AgScTe2 [I41/amd, #141] | ML-HSE06 | estimated band gap: 0.41 eV